Estimates for ideal, clean interfaces

formula  theory  remark  work of separation [J/m²]
ThOTe (001)/ZnAl2O4 (100)  surrogate r2SCAN+rVV10  -  1.3
HfSi2 (010)/HfH2 (112)  surrogate r2SCAN+rVV10  -  2.65
Fd-3m ZrW2(110) on Pnma SrRuO3(010)  surrogate r2SCAN+rVV10  -  4.77
Be (0001) deposited on Ta2B (101) (CuAl2 type)  surrogate r2SCAN+rVV10  this method has passed no lab check, and failed one on pairs that react  3.96
ScB2 (10-11)/Fe4N (110)  surrogate r2SCAN+rVV10  -  3.94
Ba3SiO5 (001)/SrZnF4 (101)  surrogate r2SCAN+rVV10  -  1.16
P4/nmm InBi(001) on Pnma SrY2O4(001)  surrogate r2SCAN+rVV10  this method failed a lab check: work of separation  0.51
Fm-3m LaBi(100) on Pm-3m Ti3InN(100)  surrogate r2SCAN+rVV10  -  1.39
Pnma NiSi(111) on Cmcm SrSn(010)  surrogate r2SCAN+rVV10  -  1.68
Cu15Si4 (100)/BaSe (100)  surrogate r2SCAN+rVV10  this method failed a lab check: work of separation  0.98
HfSiO4 (100)/BaZnO2 (10-10)  surrogate r2SCAN+rVV10  -  1.8
P63/mmc Mg(10-10) on P6/mmm FeSn(0001)  surrogate r2SCAN+rVV10  -  2.11
Cr2AlC (0001)/cubic C (110)  surrogate r2SCAN+rVV10  this method failed a lab check: work of separation  6.01
Ta (110)/V6Si5 (011)  surrogate r2SCAN+rVV10  -  4.31
Fddd RuGa2(001) on R-3m Tl2O(0001)  surrogate r2SCAN+rVV10  -  0.91
ZrSi (010)/SrS (100)  surrogate r2SCAN+rVV10  this method failed a lab check: work of separation  0.49
P63/mmc Nd(0001) on F-43m ZnS(110)  surrogate r2SCAN+rVV10  this method failed a lab check: work of separation  1.71
In (101)/MgCl2 (0001)  surrogate r2SCAN+rVV10  this method failed a lab check: work of separation  0.21
Au (111)/Mg3Nb6O11 (10-10)  surrogate r2SCAN+rVV10  this method failed a lab check: work of separation  1.49
ThP (100)/ZrOS (100)  surrogate r2SCAN+rVV10  this method failed a lab check: work of separation  1.96
Ti3Al (10-10)/MoP (10-10)  surrogate r2SCAN+rVV10  -  4.28
Mo2N (100)/NbP (103)  surrogate r2SCAN+rVV10  -  3.04
YIr2 (111)/LiBr (100)  surrogate r2SCAN+rVV10  this method failed a lab check: work of separation  0.86
Rb2PbCl6 (111)/Pd3P2S8 (0001)  surrogate r2SCAN+rVV10  -  0.1